{"formula": "triclinic Ag3Ga2TlAlScTe9", "sg": "P-1", "xc": "ML-HSE06 hybrid DFT", "predicted band gap [eV]": 1.1}